# Machine-learning estimates for possibly hypothetical materials

ML-r2SCAN+rVV10 gives a (111) slab of Sc3CdO (scandium cadmium oxide) (space group Pm-3m) a workfunction of 4.19 eV.
ML-DFT-r2SCAN predicts that the (112) surface of Pt8In2Cu (space group P4/mmm) has a workfunction of 5.07 eV.
ML-DFT-r2SCAN gives the (21-30) surface of EuCdPb (space group P63mc) a workfunction of 3.40 eV.
ML-DFT-r2SCAN gives a (21-34) slab of NaCo3Ge4 (sodium cobalt germanide) (space group R-3m) a workfunction of 3.97 eV.